Estimates for ideal, clean interfaces

formula & theory & remark & W$_{sep}$ [J/m²] \\
\hline
ThCl$_4$ (101)/hexagonal CdS (11-20) & ML-r2SCAN+rVV10 & - & 0.2 \\
LaPt$_2$ (110)/MoB (001) & ML-r2SCAN+rVV10 & - & 3.2 \\
RuO$_2$ (100)/HfGeO$_4$ (112) & ML-r2SCAN+rVV10 & this method failed a lab check: work of separation & 1.8 \\
Au (001)/PbF$_2$ (110) & ML-r2SCAN+rVV10 & this method failed a lab check: a work of adhesion's change between two substrates & 0.6 \\